crystal  space group  case  theory  remark  result
a-Al2O3 with a largely disordered SbBa overlayer  -  -  ML-r2SCAN  a learned potential made the glass  unrelaxed work of separation 1.6 J/m2
La0.5Y0.5ScO3/NaNbO3 on LSAT(001)  -  -  an ML model of a dielectric-dependent hybrid + spin-orbit coupling  this method failed a lab check  conduction band discontinuity ΔE_c (positive if higher in the second layer) -3.1 eV
two-layer SnCPH3O3  -  -  ML-r²SCAN+rVV10  this method failed a lab check  separation energy per unit area 0.21 J/m2
Ru2B3/ZnSe (001) metal-semiconductor junction  -  -  ML-r²SCAN with HSE06 band edges  this method failed a lab check  n-type Schottky barrier height 1.1 eV
P4/nmm PbBrF(001) on Pm-3m SrTiO3(110), fit 4  -  -  ML-r²SCAN+rVV10 with HSE06 band edges  -  valence band discontinuity ΔE_v (positive if higher in the film) -0.2 eV
Bi2Al4O9  P21/m  -  an ML model of a calculation of effective masses (r²SCAN on HSE06+D3's structure, without spin-orbit coupling)  -  average hole effective mass 2.4 m0
KZnSbO4  Pna21  (1 0 0) facet  ML-r2SCAN  -  valence band maximum below the vacuum level 5.5 eV
ordered AlAs0.5P0.5  P-4m2  Al-site Zr (Zr_{Al})  ML-r²SCAN with HSE06 band edges  further charges may be stable  charge-state transition level (+/0) referenced to the VBM 1.4 eV
β-Al0.5In0.25Ga1.25O3/β-Al0.5In0.5GaO3 on β-Al0.5Ga1.5O3(001)  -  -  an ML model of a dielectric-dependent hybrid + spin-orbit coupling  this method failed a lab check  valence band discontinuity ΔE_v (positive if higher in the first layer) -0.2 eV
NbV2Te6  C2/m  (2 0 1) facet  ML-r²SCAN+rVV10  -  vacuum work function 5.0 eV
Ba2PtPd  R3m  -  ML-r²SCAN+rVV10  -  ħω_p 1.6 eV
Mg2Ge2As3N  C2  -  ML-r2SCAN  -  high-frequency dielectric constant ε_∞ (r2SCAN) 9
KRh4Zn2As2  P4/mmm  -  ML-r2SCAN  -  ħω_p 3.6 eV
amorphous Zn59In33W8 oxide  -  -  ML-r²SCAN+rVV10  a learned potential made the glass  Young's modulus 94 GPa
CoF3 (10-14) (R-3c) covered by Bi12GeO20 (110) (I23)  -  -  ML-r²SCAN+rVV10  this method failed a lab check  work of separation per unit area 1.0 J/m2
two-layer NiS  -  -  ML-r²SCAN+rVV10  this method failed a lab check  separation energy per unit area 0.45 J/m2
YSc3Si6As6O27  P-1  -  ML-HSE06, on the structure from r²SCAN  -  ε_∞ (HSE06) 3.1
amorphous Y56Al44 oxide  -  -  ML-r²SCAN+rVV10  a learned potential made the glass  formation energy per atom (E_form) -3.6 eV/atom
amorphous Ti70Fe30 oxide  -  -  ML-r²SCAN with HSE06's shift  a learned potential made the glass; this method failed a lab check  predicted E_g (Tauc) 3.9 eV
R-3 Ba2BiSbO6(01-12) on C2/m NiPS3(001)  -  -  ML-r²SCAN+rVV10 with HSE06 band edges  -  valence band discontinuity ΔE_v (positive if higher in the film) 1.8 eV
PbSb  P63mc  Pb/Sb site exchange, charge: 0  ML-r²SCAN+rVV10  -  formation energy of a close antisite pair 0.4 eV
Dy5Zn2Sn9  Immm  -  ML-r2SCAN  4f levels left out  predicted band gap E_g 0.0 eV
LuMg2SbO6  R-3  -  ML-r2SCAN  -  m_h 2.8 m0
a-Hf0.57Si0.27Al0.09Zr0.07O1.955  -  -  ML-r²SCAN with HSE06's shift  a learned potential made the glass; this method failed a lab check  predicted E_g (Tauc) 5.7 eV